Compound	Space group	Case	Functional	Valence band maximum below the vacuum level [eV]
(110)-oriented LiEuPS4 surface	I4_1/acd	from the bulk band edges	ML-HSE06	5.6